Estimated by a model fitted to DFT

Formula & Functional & Remark & Work of separation [J m⁻²] \\
\hline
A15 Cr3Si(110)/body-centered tetragonal In(001) & surrogate r²SCAN+rVV10 & - & 3.13 \\
fcc Ni(111)/bcc Na(111) & surrogate r²SCAN+rVV10 & - & 1.51 \\
cubic RuGe(100)/tetragonal Ca4Sb2O(001) & surrogate r²SCAN+rVV10 & - & 2.05 \\
orthorhombic GaO2H(100)/trigonal Li2CeN2(0001) & surrogate r²SCAN+rVV10 & - & 0.81 \\
orthorhombic Sr2SnS4(100)/rhombohedral RbSmS2(0001) & surrogate r²SCAN+rVV10 & - & 0.68 \\
CsCl-type NdCd(110)/α-Ti3AlC2(0001) & surrogate r²SCAN+rVV10 & - & 2.89 \\
trigonal CaCd2Sb2(10-11)/orthorhombic Te2SO7(010) & surrogate r²SCAN+rVV10 & - & 0.36 \\
monoclinic Co2Al9(001)/ZrSi2-type HfGe2(010) & surrogate r²SCAN+rVV10 & - & 3.17 \\
tetragonal W2B(211)/rhombohedral Cs2O(10-14) & surrogate r²SCAN+rVV10 & this method failed a lab check: work of separation & 1.47 \\
bcc W(110)/orthorhombic Cs2P3(111) & surrogate r²SCAN+rVV10 & this method failed a lab check: work of separation & 1.45 \\
B20 PdGa(110)/cubic InP(110) & surrogate r²SCAN+rVV10 & this method failed a lab check: work of separation & 1.68 \\
P63/mcm Sc5Si3(0001) on P6322 Ni3N(0001) & surrogate r²SCAN+rVV10 & - & 3.93 \\
C2/m CuAl(001) on P-62m SrP(10-10) & surrogate r²SCAN+rVV10 & this method failed a lab check: work of separation & 1.72 \\
bcc Li(100)/cubic Pd3Sn(111) & surrogate r²SCAN+rVV10 & - & 2.08 \\
orthorhombic Cu3Sn(001)/orthorhombic LaInO3(100) & surrogate r²SCAN+rVV10 & this method failed a lab check: work of separation & 1.22 \\
Ga(010)/C54-structured TiSi2(010) interface & surrogate r²SCAN+rVV10 & this method has passed no lab check, and failed one on pairs that react & 2.14 \\
cubic TmMg(100)/cubic GaAs(110) & surrogate r²SCAN+rVV10 & this method failed a lab check: work of separation & 2.39 \\
hexagonal Nb3S4(11-20)/orthorhombic Ag2BaSnS4(010) & surrogate r²SCAN+rVV10 & this method failed a lab check: work of separation & 0.68 \\
orthorhombic ZrSi(001)/bcc Ta(110) & surrogate r²SCAN+rVV10 & - & 3.69 \\
cubic TmMg(100)/tetragonal W5Si3(110) & surrogate r²SCAN+rVV10 & - & 3.53 \\
Os(0001)/BaF2(110) interface & surrogate r²SCAN+rVV10 & this method failed a lab check: a work of adhesion's change between two substrates & 0.48 \\
AgMg(110)/ReB2(10−10) interface & surrogate r²SCAN+rVV10 & this method has passed no lab check, and failed one on pairs that react & 3.04 \\
hexagonal WC(11-20)/matlockite-type PbBrF(001) & surrogate r²SCAN+rVV10 & this method failed a lab check: work of separation & 0.93 \\
orthorhombic CoB(110)/cubic LiZn(100) & surrogate r²SCAN+rVV10 & - & 3.06 \\
orthorhombic Bi2O2S(021)/rhombohedral Ba2NF(0001) & surrogate r²SCAN+rVV10 & - & 0.59 \\
orthorhombic SrRuO3(100)/perovskite YScO3(100) & surrogate r²SCAN+rVV10 & this method failed a lab check: work of separation & 3.3 \\
Pm-3m NbIr3(111) on P63/mmc Hf(0001) & surrogate r²SCAN+rVV10 & - & 5.45 \\
cubic HfN(100)/A15 Cr3Si(100) & surrogate r²SCAN+rVV10 & - & 4.07 \\
rock-salt PaN(100)/cubic Ir3Ge7(100) & surrogate r²SCAN+rVV10 & - & 2.57 \\
tetragonal Ta2Se(001)/monoclinic ZnWO4(010) & surrogate r²SCAN+rVV10 & this method failed a lab check: work of separation & 0.54 \\
monoclinic HfS3(001)/tetragonal InGaSb2(100) [zincblende (110)] & surrogate r²SCAN+rVV10 & - & 0.25 \\
rhombohedral Bi3Se4(0001)/cubic Fe(110) & surrogate r²SCAN+rVV10 & - & 2.38 \\